Q: What does ML-r²SCAN give for a-Al<sub>2</sub>O<sub>3</sub> with a Co<sub>3</sub>Sc overlayer (remark: a learned potential made the glass; this method failed a lab check)?
A: The effective work function is 3.72 eV.